Surrogate-model predictions

formula	symmetry	case	theory	remark	result
monoclinic hafnium(IV) oxide	-	scandium atom occupying a hafnium lattice site paired with a bromine atom occupying an oxygen lattice site	ML-HSE06 hybrid DFT	shallow levels aren't counted	transition level above valence band (+2/0) 1.13 eV
zinc monoselenide (ZnSe)	-	strontium atom occupying a zinc lattice site paired with a bromine atom occupying a selenium lattice site	ML-predicted HSE06 hybrid DFT	-	binding energy (positive if they attract) (Fermi level at mid-gap) 0.19 eV
Sc2O3	Ia-3	Mn migration by the interstitial mechanism, bixbyite, charge +3	surrogate HSE06 hybrid DFT	-	migration barrier 1.4 eV
C	Fd-3m	Bi on C's site next to Pt on C's site	estimated HSE06 hybrid DFT	shallow levels aren't counted	transition level below conduction band (0/-1) 2.55 eV
CuAu-I ordered GaInAs₂	P-4m2	lithium at an interstitial site paired with a scandium atom occupying a gallium lattice site, modeled as an ordered alloy	estimated HSE06 hybrid DFT	-	binding energy (positive if they attract) (Sc_Ga(0) + Li_i(+1) → Sc_Ga–Li_i(+1)) 0.08 eV
aluminium nitride (AlN)	-	vacancy-assisted diffusion of substitutional hafnium on aluminum sites, doubly negative	ML-estimated HSE06 hybrid DFT	-	migration barrier 2.69 eV
ZrSiO4	I41/amd	Pt migration by the interstitial mechanism, zircon-type, charge 0	ML-HSE06 hybrid DFT	-	migration barrier 0.59 eV
monoclinic hafnium zirconate (HfZrO₄)	Pc	rhenium atom occupying a zirconium lattice site paired with a silver atom occupying a zirconium lattice site, modeled as an ordered alloy	ML-estimated HSE06 hybrid DFT	-	binding energy (positive if they attract) (between neutral defects) 6.32 eV